Sc3Al8Si6N19 (R3m, rhombohedral), v_N by ML-HSE06 (remark: further charges may be stable) => transition level above valence band (+1/0) 3.13 eV
GaAlAs2 (I-42d), Al vacancy by ML-HSE06 (remark: further charges may be stable) => transition level above valence band (+1/0) 0.56 eV
C5Si11 (Cm, monoclinic), N_C by ML-HSE06 (remark: further charges may be stable) => transition level above valence band (+1/0) 1.28 eV
yttrium magnesium selenide (Y2MgSe4) (Fd-3m, cubic), Sn_Y by ML-r2SCAN+rVV10 with HSE06 band edges (remark: further charges may be stable) => transition level above valence band (+1/0) 1.27 eV
Mg2BrCl3 (R-3m), Ni on Mg's site by ML-r2SCAN+rVV10 with HSE06 band edges (remark: further charges may be stable) => transition level above valence band (+1/0) 0.68 eV
Zn2GeO4 (Imma), Cl on O's site by ML-HSE06 (remark: further charges may be stable) => transition level above valence band (+1/0) 3.23 eV
ZnO (F-43m), Sc on Zn's site by ML-r2SCAN with HSE06 band edges (remark: further charges may be stable) => transition level above valence band (+1/0) 2.37 eV
Ca15OsO16 (Im-3m), interstitial Ca by ML-r2SCAN with HSE06 band edges (remark: further charges may be stable) => transition level above valence band (+1/0) 2.74 eV
CaMg4Zn3Cd4O12 (P1, triclinic), O_i by ML-r2SCAN with HSE06 band edges (remark: further charges may be stable) => transition level above valence band (+1/0) 0.73 eV
K6Si2O7 (P2_1/c, monoclinic), Ca_O by ML-r2SCAN with HSE06 band edges (remark: further charges may be stable) => transition level above valence band (+1/0) 3.83 eV
Ba7Er2InSe4Cl15 (I4/mcm, tetragonal), Nd_Ba by ML-r2SCAN+rVV10 with HSE06 band edges (remark: further charges may be stable; 4f levels left out) => transition level above valence band (+1/0) 2.74 eV
silver gallium oxide (AgGaO2) (R-3m, rhombohedral), Cl_O by ML-r2SCAN with HSE06 band edges (remark: further charges may be stable) => transition level above valence band (+1/0) 2.01 eV
Sr(NO3)2 (Pa-3, cubic), Nd_Sr by ML-DD-RSH-CAM (remark: further charges may be stable; 4f levels left out) => transition level above valence band (+1/0) 6.48 eV
Ca4SnTe5 (P-3m1), interstitial Sn by ML-r2SCAN with HSE06 band edges (remark: further charges may be stable) => transition level above valence band (+1/0) 1.00 eV
calcium platinum tin oxide (Ca2PtSnO6) (P2_1/c, monoclinic), Br_O by ML-r2SCAN with HSE06 band edges (remark: further charges may be stable) => transition level above valence band (+1/0) 2.09 eV
Cd4TeSe3 (Cm, monoclinic), v_Se by ML-DD-RSH-CAM (remark: further charges may be stable) => transition level above valence band (+1/0) 1.18 eV
cesium indium gallium telluride (Cs2InGaTe4) (C2, monoclinic), Sb_Te by ML-HSE06 (remark: further charges may be stable) => transition level above valence band (+1/0) 0.56 eV
Sr5GeP2 (P21/c), La on Sr's site by ML-r2SCAN+rVV10 with HSE06 band edges (remark: further charges may be stable) => transition level above valence band (+1/0) 0.85 eV
Zn2Ge2As3P (C2, monoclinic), Sb_Ge by ML-DD-RSH-CAM (remark: further charges may be stable) => transition level above valence band (+1/0) 1.31 eV
nickel indium sulfide (NiIn2S4) (P2_1/c, monoclinic), Sb_S by ML-r2SCAN+rVV10 with HSE06 band edges (remark: further charges may be stable) => transition level above valence band (+1/0) 0.83 eV
CuP2Se (Pbca, orthorhombic), Tb_Se by ML-DD-RSH-CAM (remark: further charges may be stable; 4f levels left out) => transition level above valence band (+1/0) 0.56 eV
strontium hafnium oxide (SrHfO3) (Cmcm, orthorhombic), v_O by ML-HSE06 (remark: further charges may be stable) => transition level above valence band (+1/0) 4.44 eV
BaLaRbTe3 (P21/m), Te vacancy by ML-r2SCAN+rVV10 with HSE06 band edges (remark: further charges may be stable) => transition level above valence band (+1/0) 1.96 eV
CdSb2Se4 (C2/m, monoclinic), Cd_i by ML-DD-RSH-CAM (remark: further charges may be stable) => transition level above valence band (+1/0) 1.10 eV